tetragonal Ga4InY4La4 (I-42m) was studied in ML-DFT (r2SCAN), where its Drude plasma energy ħΩ_p equals 1.6 eV.
monoclinic La3ONTe2 (C2/m) was studied in ML-DFT (r2SCAN) (remark: without LO-TO splitting), where its top zone-centre optical mode equals 520 cm⁻¹.
The (101) surface of BaCO3 (Pnma) was studied in ML-r2SCAN+rVV10, where its IP equals 5.1 eV.
amorphous Fe54Ba46 oxynitride with 35% N was studied in ML-r2SCAN+rVV10 (remark: a learned potential made the glass), where its ΔEf equals -1.8 eV per atom.
an a-Sr0.7Zr0.3O1.3/monolayer MoS2 gate stack was studied in ML-r2SCAN with hybrid band edges (remark: a learned potential made the glass; this method failed a lab check), where its electron barrier height equals 3.4 eV.
Within ML-hybrid DFT (HSE06), GeNb2Te4 (C2/m) is found to have an estimated band gap of 0.0 eV.
Within ML-HSEsol, monoclinic GaAlCu2S4 (C2/c) is found to have an optical dielectric constant of 6.0.
monoclinic ordered P2Te1.5Se1.5 (Cm) (temperature: 300 K) was studied in ML-r2SCAN+rVV10, where its phonon thermal conductivity of the isotopically pure crystal equals 1.7 W m-1 K-1.